# Neural-network predictions for known or invented materials

[ML-r²SCAN+rVV10] As3Bi6O8Sb2Te in #143, As–Bi antisite pair, charge: 0: antisite pair formation energy (nearby sites) = 0.31 eV
[ML-r²SCAN+rVV10] non-crystalline B:H (8 at.% H, ρ = 2.401 g/cm³) (remark: a learned potential made the glass): formation energy per atom = 0.23 eV per atom